# A fitted model's guesses (not calculations)

- P-3m1 CaMg2N2(0001) on I4/mcm SrS2(100), fit 4: ML-r2SCAN+rVV10 with HSE06 band edges valence-band offset (CaMg2N2 minus SrS2) 0.10 eV
- cubic ScPt(110) on TiO2(101) (P4_2/mnm): ML-r2SCAN+rVV10 with HSE06 band edges (remark: this method failed a lab check) n-type Schottky barrier height 0.46 eV
- Ta2Co on an AlN(0001) substrate: ML-r2SCAN interfacial energy 2.66 J m⁻²
- orthorhombic Zr3Rh3Al (Cmcm), neutral Rh vacancy defect, at the Rh-rich extreme: ML-r2SCAN energy of formation 2.58 eV
- Li2Sm3Sc3In8Co2 (P1): ML-r2SCAN+rVV10 modulus of rigidity 37.8 GPa
- melt-quenched amorphous Zr0.47Ta0.29Hf0.18Si0.06O2.145: ML-r2SCAN+rVV10 (remark: a learned potential made the glass) mass density (ρ) 6.77 g/cc
- Ta2Se/monolayer Sb2Te3 junction: ML-r2SCAN+rVV10 Wad (unrelaxed) 0.31 J m⁻²
- trigonal MgGaIO6 (P321): ML-r2SCAN valence-band hole effective mass 10.4 mₑ
- orthorhombic SiO2 (C222_1), Ga substitutional on Si, in the growth regime where the defect forms most readily: ML-r2SCAN with HSE06 band edges (remark: further charges may be stable) formation energy (EF = Eg/2) 0.91 eV
- monoclinic Fe4Ni5 (C2/m), paired Fe-on-Ni and Ni-on-Fe antisites, charge: 0: ML-r2SCAN site-exchange energy for two neighboring atoms 0.07 eV
- Bi dissolved in Ti at 700 K: ML-r2SCAN grain boundary segregation free energy -0.38 eV
- Sr2SnInAs (P21/m), (001) surface, from the bulk band edges: ML-HSE06 IP 2.67 eV